{"compound": "1L SnO contacted by Pt (110)", "method": "ML-r2SCAN+rVV10", "rigid work of separation [J/m²]": 2.98}